Rough figures, taken from calculations and perturbed at random.

Entry for yttrium in copper at 450 K: approximate r2SCAN meta-GGA E_seg at the most stable site = about -1.07 eV.
For the upper-bound estimate of the three-dimensional migration energy barrier for interstitial argon diffusion in ordered Hf0.5Zr0.5O2 (Pc, no. 7, ordered ferroelectric, charge state 0) (remark: r2SCAN's barrier changed by -0.35 eV from the smaller supercell to the larger, so it may not be converged in the cell's size), the approximate r2SCAN meta-GGA value is 2.72 eV.
In the case of a film of hexagonal silicon nitride (10-10) on orthorhombic gadolinium scandate (001), the work per unit area to separate the interface into two free surfaces from approximate r2SCAN+rVV10 is about 2.3 J/m^2.
Checked the approximate r2SCAN meta-GGA bulk-to-interface segregation energy ΔE_seg (GaAs bulk reference) for In0.25Ga0.75As on (001) GaAs with P substitution for As at the interface (0.78×10¹⁴ cm⁻²) and got about 0.0 eV.
The energy barrier for three-dimensional migration obtained with approximate r2SCAN meta-GGA for interstitial indium diffusion in scandium(III) oxide (Ia-3, no. 206, bixbyite, charge state +3) is about 1.45 eV.
Applied to a defect pair of tin incorporated on the hafnium sublattice and tantalum incorporated on the hafnium sublattice (Sn_Hf–Ta_Hf) in baddeleyite-type hafnium dioxide, approximate HSE06 hybrid DFT gives the binding energy of the complex for neutral defects (positive means attraction) as 0.35 eV.
